Values estimated by a neural network for materials that may not exist (not simulated directly)

[ML-HSE06 hybrid DFT] Al8BiIn2Sb9 (space group P2_1/m, #11), In-on-Sb antisite defect (remark: further charges may be stable): transition level above valence band (+1/0) = 0.09 eV
[ML-r2SCAN with HSE06 band edges] O16SnThZr6 (space group Cm, #8), Zr-site Al (remark: further charges may be stable): transition level above valence band (+1/0) = 1.10 eV
[ML-DD-RSH-CAM] CdS (space group Fm-3m, #225), Cd-site La (remark: further charges may be stable): transition level above valence band (+1/0) = 1.48 eV
[ML-r2SCAN with HSE06 band edges] BaAl2P2 (space group P21/c), Ba on P's site (remark: further charges may be stable): transition level above valence band (+1/0) = 1.03 eV
[ML-r2SCAN with HSE06 band edges] InMg2O6Ta (space group R3, #146), Ta-site Bi (remark: further charges may be stable): transition level above valence band (+1/0) = 1.31 eV
[ML-HSE06 hybrid DFT] N3ScW (space group P2_1/m, #11), H interstitial defect (remark: further charges may be stable): transition level above valence band (+1/0) = 2.39 eV
[ML-DD-RSH-CAM] ordered Hf0.75Zr0.25Se2 (space group R-3m, #166), interstitial Hf (remark: further charges may be stable): transition level above valence band (+1/0) = 1.11 eV
[ML-HSE06 hybrid DFT] Ge2HgS12Sb4Si2 (space group P2_1/c, #14), Sb-site O (remark: further charges may be stable): transition level above valence band (+1/0) = 0.75 eV
[ML-r2SCAN with HSE06 band edges] BaGa2Ge2O8 (space group P21/c), Si on Ga's site (remark: further charges may be stable): transition level above valence band (+1/0) = 4.92 eV
[ML-r2SCAN+rVV10 with HSE06 band edges] AgGaO2 (space group I-42d, #122), Ga-on-Ag antisite defect (remark: further charges may be stable): transition level above valence band (+1/0) = 1.55 eV
[ML-HSE06 hybrid DFT] O3SnTi (space group P2_1/m, #11), Ti-site Nb (remark: further charges may be stable): transition level above valence band (+1/0) = 2.19 eV
[ML-r2SCAN with HSE06 band edges] CFK3O3 (space group R-3c, #167), O-site N (remark: further charges may be stable): transition level above valence band (+1/0) = 0.39 eV